Machine-learning estimates.

[ML-r²SCAN] PdNi4Mg5 [P4/mmm]: figure of merit ρ_0λ = 12.6 ×10⁻¹⁶ Ω m²
[ML-r²SCAN] MnFeRh4Ga2 intermetallic [P4/mmm]: figure of merit ρ_0λ = 29.4 ×10⁻¹⁶ Ω m²
[ML-r²SCAN] BaAlVPdRu [P42/n]: figure of merit ρ_0λ = 26.6 ×10⁻¹⁶ Ω m²
[ML-r²SCAN] TiNb3Ir4 intermetallic [P4/mmm]: figure of merit ρ_0λ = 8.1 ×10⁻¹⁶ Ω m²
[ML-r²SCAN] zinc plutonium tin oxide ZnPu2SnO6 [Cmmm]: figure of merit ρ_0λ = 230 ×10⁻¹⁶ Ω m²
[ML-r²SCAN] MgHf2Pd3 intermetallic [P4/mmm]: figure of merit ρ_0λ = 10.1 ×10⁻¹⁶ Ω m²
[ML-r²SCAN] CuFeAlS4 [P4122]: figure of merit ρ_0λ = 426 ×10⁻¹⁶ Ω m²
[ML-r²SCAN] Fe3Ni5 [Cmmm]: figure of merit ρ_0λ = 9.3 ×10⁻¹⁶ Ω m²